Machine-learning estimates for possibly hypothetical materials

Compound & Theory & Remark & Result \\
\hline
In₀.₅Al₀.₁₈₇₅Ga₀.₃₁₂₅As/In₀.₈₁₂₅Ga₀.₁₈₇₅As heterostructure (substrate: InP(001)) & ML-HSE06+SOC & this method failed a lab check & VBO (In₀.₅Al₀.₁₈₇₅Ga₀.₃₁₂₅As − In₀.₈₁₂₅Ga₀.₁₈₇₅As) -0.19 eV \\
amorphous Si93Zn7 oxynitride with 18% N & ML-r²SCAN+rVV10 & a learned potential made the glass & gravimetric density 2.52 g/cm^3 \\